Estimated by a model fitted to DFT

compound; symmetry; system; theory; result
monoclinic ZrO2; P21/c; first-neighbour pair formed by Te at a site normally held by O and a single O vacancy; estimated HSE06; binding energy for E_F pinned at mid-gap 1.54 eV
BN; F-43m; Sr on the B sublattice and one Na atom in an interstitial position side by side; surrogate HSE06; neutral-state association energy 5.59 eV
zinc-blende GaAs; F-43m; nearest-neighbor pair of W substituting for Ga and As at a Ga site; estimated HSE06; association energy for As_Ga(0) + W_Ga(+1) → As_Ga–W_Ga(+1) 0.37 eV
germanium; -; Ga substituting for Ge as a nearest neighbour of Mn substituting for Ge; ML-predicted HSE06; binding energy of the pair in charge state 0 0.52 eV
zircon, ZrSiO4; -; Ge_Si-K_Zr complex; ML-estimated HSE06; stabilization energy of the pair in Ge_Si(0) + K_Zr(-1) → Ge_Si–K_Zr(-1) 0.13 eV
Si; -; substitutional aluminum complexed with vanadium at an interstitial site; ML-predicted HSE06 hybrid DFT; pairing energy (Al_Si′ + vanadium_i^•• ⇌ (Al_Si–vanadium_i)^•, energy released on pairing) 1.17 eV
InGaZnO4; P2/m; complex of substitutional Be on the Zn sublattice and a W_In substitution, an ordered alloy; ML-estimated HSE06; binding energy, neutral complex from neutral partners 0.02 eV
4H-SiC; -; Cl on C's site next to interstitial Be; ML-estimated HSE06; binding energy (positive if they attract) (Cl_C(-1) + Be_i(0) → Cl_C–Be_i(-1)) 1.34 eV